* SmK9O6 in #118: ML-r2SCAN+rVV10 ab-plane hole mass 11.0 m₀
* RbSrScFe2F12 in P312: ML-r2SCAN+U ab-plane hole mass 27.8 m₀
* RuU3Cs2O12 in #166: ML-r2SCAN ab-plane hole mass 3.8 m₀
* InAuS2 in #121: ML-r2SCAN+rVV10 ab-plane hole mass 1.45 m₀
* Ag3KAs4C2S3 in #164: ML-r2SCAN+rVV10 ab-plane hole mass 0.76 m₀
* Na3TeO3Br in #161: ML-r2SCAN ab-plane hole mass 11.0 m₀
* Na4GeS4 in #137: ML-r2SCAN+rVV10 ab-plane hole mass 1.86 m₀
* AuPtF6 in R-3: ML-r2SCAN ab-plane hole mass 3.6 m₀
* Ba3As2PO9F3 in #143: ML-r2SCAN ab-plane hole mass 16.3 m₀
* CaSr3C4O12 in #155: ML-r2SCAN ab-plane hole mass 3.4 m₀
* CsKN2H4 in #154: ML-r2SCAN ab-plane hole mass 9.0 m₀
* GaAgO2 in #166: ML-r2SCAN ab-plane hole mass 1.15 m₀
* UK6O6 in #148: ML-r2SCAN+rVV10 ab-plane hole mass 9.8 m₀
* ZnAt2 in #186: ML-r2SCAN+rVV10 ab-plane hole mass 0.78 m₀
* V2Sr3S8 in #80: ML-r2SCAN+rVV10 ab-plane hole mass 1.20 m₀
* (TiF2)(ClF5) in I4/m: ML-r2SCAN+rVV10 ab-plane hole mass 12.0 m₀